Surrogate-model predictions

{"compound": "alpha-quartz silicon dioxide", "space_group": "P3₂21", "system": "defect pair of Sn at the Si position and P at the O position (SnSi–PO)", "method": "ML-estimated HSE06", "remark": "shallow levels aren't counted", "transition level above valence band (+1/0) [eV]": 2.97}